Surrogate-model predictions

Formula	Symmetry	Case	Theory	Remark	Result
monoclinic HfO2	-	first-neighbour pair formed by a single Ti atom replacing Hf and an extra Cu atom between lattice sites	estimated HSE06	-	binding energy of the neutral pair 2.06 eV
HfZrO4	Pc	complex of a Zn atom occupying a Zr site and an extra, interstitial H atom, an ordered alloy	surrogate HSE06	-	defect-pair binding energy for Zn_Zr(-2) + H_i(+1) → Zn_Zr–H_i(-1) 0.97 eV
zinc-blende GaAs	-	Hf substituting for Ga paired with W substituting for Ga	ML-predicted HSE06	-	binding energy (positive if they attract) (between neutral defects) 0.51 eV
4H-SiC	P63mc	As_Si-Mn_Si pair	ML-HSE06	shallow levels aren't counted	energy of the +2/+1 transition below the conduction band bottom 2.67 eV
zinc-blende SiGe	-	complex of Sn on the Ge site and a V_Si vacancy, an ordered alloy	ML-predicted HSE06	-	stabilization energy of the pair in Sn_Ge(0) + v_Si(0) → Sn_Ge–v_Si(0) 0.78 eV
monoclinic ZrO2	-	C at an O site beside B replacing a Zr atom	ML-estimated HSE06	-	fixed-charge binding energy for B_Zr(-1) + C_O(+6) → B_Zr–C_O(+5) 3.82 eV
hexagonal GeO2	-	nearest-neighbour configuration of Ag on the Ge sublattice and substitutional S on the O site	surrogate HSE06	-	binding energy (attraction positive) for Ag_Ge(-2) + S_O(0) → Ag_Ge–S_O(-2) 1.7 eV
diamond cubic Si	-	pair made of Pt on a lattice site and vanadium on a lattice site	ML-estimated HSE06	shallow levels aren't counted	(0/-) CTL above the VBM 0.78 eV
zinc-blende InP	-	1NN complex of the In vacancy with Te substituting for P	surrogate HSE06	shallow levels aren't counted	ε(0/-1) referenced to the valence band edge 0.43 eV
wurtzite GaN	P63mc	complex of substitutional chlorine on the nitrogen sublattice and a Ga_i interstitial	ML-HSE06	shallow levels aren't counted	ε(+3/+1) above the valence band maximum 2.2 eV
cassiterite (SnO2)	-	one C atom in place of a host Sn atom immediately neighbouring a single N atom replacing O	surrogate HSE06	shallow levels aren't counted	location of ε(+2/0) above the valence band edge 1.54 eV
θ-Al2O3	-	-5 state of Na on Al moving with a neighbouring V_Al	surrogate HSE06	-	migration barrier 2.69 eV
alpha-quartz SiO2	P3221	Ge_Si-Y_Si complex	surrogate HSE06	-	energy gain upon Ge_Si(0) + Y_Si(0) → Ge_Si–Y_Si(0) 0.16 eV
BN	F-43m	Si on N's site next to interstitial K	ML-HSE06	-	pair binding energy (Si_N(0) + K_i(+1) → Si_N–K_i(+1)) 0.46 eV
diamond-cubic Ge	Fd-3m	zinc atom occupying a germanium site beside palladium at a germanium site	ML-predicted HSE06	shallow levels aren't counted	transition level for -1/-2 relative to the VBM 0.56 eV
β-Ga2O3	-	one Co atom in an interstitial position as a nearest neighbour of one Re atom in place of a host Ga atom	ML-predicted HSE06	shallow levels aren't counted	E(+1/-1) − E_VBM 4.15 eV